Estimated by a model fitted to DFT

According to ML-HSE06, the Te-vacancy pair (Te(N)–V(N)) in wurtzite AlN has an E_b ((Te(N)–V(N))^{1+} formed from Te(N)^{1+} + V(N)^{0}, positive if bound) of 1.22 eV. At the ML-HSE06 level, the B-Cl pair (B(In)–Cl(O)) in bixbyite In2O3 shows an E_b ((B(In)–Cl(O))^{2+} formed from B(In)^{1+} + Cl(O)^{1+}, positive if bound) of 0.44 eV. According to ML-HSE06, La on Zr's site next to interstitial vanadium (V, which isn't a vacancy) in monoclinic ZrO2 in P21/c has an E_b ((La(Zr)–vanadium(i))^{2-} formed from La(Zr)^{1-} + vanadium(i)^{1-}, positive if bound) of 0.18 eV. According to ML-estimated HSE06, the B-Mn pair (B(Si)–Mn(i)) in tetragonal ZrSiO4 in I4_1/amd, #141 has an E_b ((B(Si)–Mn(i))^{1+} formed from B(Si)^{1-} + Mn(i)^{2+}, positive if bound) of 1.91 eV. At the ML-predicted HSE06 level, the P-S pair (P(Ge)–S(Si)) in zinc-blende Si0.5Ge0.5 in F-43m, #216 (compositionally ordered alloy) shows an E_b ((P(Ge)–S(Si))^{1+} formed from P(Ge)^{1+} + S(Si)^{0}, positive if bound) of 0.82 eV. According to ML-predicted HSE06, the Ag-vacancy pair (Ag(C)–V(Si)) in 4H-SiC has an E_b (neutral pair from neutral constituents, positive if bound) of 5.28 eV. At the ML-predicted HSE06 level, the Te-Y pair (Te(Si)–Y(Si)) in diamond cubic Si shows an E_b ((Te(Si)–Y(Si))^{0} formed from Te(Si)^{1+} + Y(Si)^{1-}, positive if bound) of 1.17 eV. According to ML-estimated HSE06, the P-S pair (P(Te)–S(Te)) in zinc-blende CdTe has an E_b (Fermi level at the conduction band minimum, positive if bound) of 0.06 eV. At the ML-HSE06 level, the C-La pair (C(Hf)–La(Zr)) in monoclinic ordered Hf0.5Zr0.5O2 in Pc, #7 (compositionally ordered alloy) shows an E_b ((C(Hf)–La(Zr))^{5-} formed from C(Hf)^{4-} + La(Zr)^{1-}, positive if bound) of 0.26 eV. At the surrogate HSE06 level, the Mo-P pair (Mo(Si)–P(Si)) in sinoite (Si2N2O) shows an E_b (neutral pair from neutral constituents, positive if bound) of 1.91 eV. At the ML-HSE06 level, As on O's site next to Nb on Si's site in HfSiO4 in I41/amd shows an E_b (Fermi level at the valence band maximum, positive if bound) of -0.72 eV. At the surrogate HSE06 level, the B-O pair (B(In)–O(P)) in ZB InP shows an E_b (neutral pair from neutral constituents, positive if bound) of 0.36 eV.